A fitted model's guesses for real and hypothetical materials

monoclinic CoNi2KO6 (space group C2/m), point defect V_Co^{0}, in the cobalt-rich limit / ML-r²SCAN+U / formation energy: 6.51 eV
orthorhombic rhodium monoboride (RhB) (space group Cmcm), point defect V_B^{0}, in the boron-rich limit / ML-r2SCAN / formation energy: 0.52 eV
ScTi5N4 (space group Fddd), neutral N vacancy, N-rich / ML-r2SCAN / formation energy: 4.08 eV
orthorhombic Fe3MnWGe (space group Amm2), point defect V_Fe^{0}, in the iron-rich limit / ML-r²SCAN+rVV10 / formation energy: 1.26 eV
orthorhombic U3TlO9 (space group Cmmm), point defect V_U^{0}, in the uranium-rich limit / ML-r2SCAN / formation energy: 11.83 eV
tetragonal MgBaPF (space group P4/nmm), point defect V_Ba^{0}, in the barium-rich limit / ML-r2SCAN / formation energy: 6.56 eV
hexagonal GaAuZr (space group P63/mmc), point defect V_Zr^{0}, in the zirconium-rich limit / ML-r2SCAN / formation energy: 2.02 eV
triclinic Nb6Si3Rh17Au (space group P1), point defect V_Au^{0}, in the gold-rich limit / ML-r2SCAN / formation energy: 1.27 eV